Machine-learning estimates:

monoclinic SrIr4S8 [C2/m, no. 12] was studied in ML-r2SCAN shifted to the HSE06 gap, where its limiting efficiency of a 0.5-micrometre-thick solar cell based on the direct absorption spectrum equals 22 %.
Within ML-r2SCAN, SrY2I2 [P4/mbm] is found to have a √⟨v_F²⟩ of 2.8 ×10⁵ m/s.
Within ML-r2SCAN+SOC, orthorhombic Ca3Al6Ge2C4 [Pnma, no. 62] is found to have a k-linear conduction-band spin-splitting coefficient of 0.000 eV Å.
orthorhombic AlGaAgRh8Au [Cmmm, no. 65] was studied in ML-r2SCAN, where its reflectivity (550 nm) equals 69 %.
Pbam Bi2Al4O9(001) on P4/mmm K2PtCl4(100) was studied in ML-r2SCAN+rVV10 with HSE06 band edges, where its conduction-band offset (film minus the substrate) equals 0.5 eV.
Within ML-r2SCAN, orthorhombic MnGaHfTe3 [Cmcm, no. 63] is found to have a constant-volume specific heat (Cv, 298 K) of 0.21 J/g·K.
tetragonal BaMgAl [P4/nmm, no. 129] was studied in ML-r2SCAN, where its estimated band gap including spin-orbit coupling equals 0.0 eV.
Within ML-r2SCAN+rVV10, La6Sb3TeS2 [C2/m] is found to have a √⟨v_F²⟩ of 5.6 ×10⁵ m/s.
Within ML-r2SCAN, orthorhombic Sc4InSn3Pt3O2 [Cmmm, no. 65] is found to have a real part of the dielectric function at 633 nm of 5.
Within ML-r2SCAN, Y2(SO4)3 [C2/c] is found to have a band gap pressure coefficient of 58 meV/GPa.
rhombohedral Sb2TeS2 [R3m, no. 160] was studied in ML-r2SCAN, where its polaronic hole mass equals 0.5 m0.
Within ML-r2SCAN, SrCu3S3 [R-3] is found to have a reflectivity (650 nm) of 11 %.
tetragonal AlCu9Pd5Rh2 [I4/mmm, no. 139] was studied in ML-r2SCAN, where its lowest Drude plasma frequency equals 4.0 eV.
YZn4Ga4Cu7Pt [P-43m] was studied in ML-r2SCAN, where its localised surface plasmon Q factor (−ε1/ε2) for 633 nm light equals 0.6.
Ba3Mg2Ir4Pd3Au3 [I4/mmm] was studied in ML-r2SCAN, where its resistivity–mean free path product along the best axis equals 18 ×10⁻¹⁶ Ω m².
trigonal Cs3Ba4Ca2Ac4Am2F33 [P3m1, no. 156] was studied in ML-r2SCAN+SOC, where its k-linear conduction-band spin-splitting coefficient equals 0.070 eV Å.